Machine-learning estimates, not calculations

1. GeO2 (space group P42/mnm), B migration by the interstitial mechanism, rutile, charge +1: ML-HSE06 migration barrier 1.27 eV
2. CdTe (space group F-43m, No. 216), W_i migration, zinc-blende, q=+3: ML-predicted r²SCAN migration barrier 1.24 eV
3. CaF2 (space group Fm-3m), Sb migration by the interstitial mechanism, fluorite-type, charge +5: ML-r²SCAN migration barrier 3.01 eV
4. HfSiO4 (space group I4_1/amd, No. 141), Nb_i migration, zircon-type, q=+1: surrogate r²SCAN migration barrier 0.69 eV
5. HfO2 (space group Pca21), C migration by the vacancy mechanism, polar orthorhombic, on Hf's site, paired with a vacancy of Hf, charge -4: estimated HSE06 migration barrier 3.09 eV
6. ZrO2 (space group P2_1/c, No. 14), Co_i migration, monoclinic, q=+3: ML-predicted r²SCAN migration barrier 3.44 eV
7. Y2O3 (space group Ia-3, No. 206), Cd_i migration, bixbyite, q=0: ML-r²SCAN migration barrier 0.59 eV
8. AlN (space group P6_3mc, No. 186), migration of the Cd_Al–V_Al pair, wurtzite, q=-4: estimated r²SCAN migration barrier 2.4 eV
9. Sc2O3 (space group Ia-3), C migration by the vacancy mechanism, bixbyite, on Sc's site, paired with a vacancy of Sc, charge -2: ML-r²SCAN migration barrier 2.8 eV
10. BN (space group F-43m, No. 216), Br_i migration, zinc-blende, q=+1: estimated r²SCAN migration barrier 2.75 eV
11. TiO2 (space group I4_1/amd, No. 141), Pd_i migration, anatase, q=+4: ML-r²SCAN migration barrier 1.42 eV
12. MgO (space group Fm-3m, No. 225), N_i migration, rock-salt, q=0: ML-estimated r²SCAN migration barrier 1.54 eV
13. SiC (space group F-43m, No. 216), N_i migration, 3C, q=-2: ML-estimated r²SCAN migration barrier 2.12 eV
14. BAs (space group F-43m), Nb migration by the interstitial mechanism, zinc-blende, charge +2: surrogate HSE06 migration barrier 3 eV
15. LiTaO3 (space group R3c), Ru migration by the interstitial mechanism, rhombohedral, charge +2: ML-estimated r²SCAN migration barrier 2.41 eV
16. Y3Al5O12 (space group Ia-3d), Ga migration by the interstitial mechanism, garnet, charge +3: ML-predicted r²SCAN migration barrier 0.9 eV
17. SnO (space group P4/nmm, No. 129), W_i migration, tetragonal, q=+6: estimated r²SCAN migration barrier 1.51 eV